Properties predicted by machine learning for possibly hypothetical materials (not calculations).

According to ML-HSE06+SOC, a Zn0.5625Cd0.4375Se/Al0.3125Ga0.6875As0.5625Sb0.4375 heterostructure (substrate: ZnSe0.3125Te0.6875(001)) (remark: this method failed a lab check) has a conduction band discontinuity ΔEc (positive if higher in the second layer) of 0.4 eV.
At the ML-HSE06+SOC level, a Zn0.375Cd0.625Se/In0.625Al0.375As0.25P0.75 heterostructure (substrate: InAs0.25P0.75(110)) (remark: this method failed a lab check) shows a conduction band discontinuity ΔEc (positive if higher in the second layer) of 0.4 eV.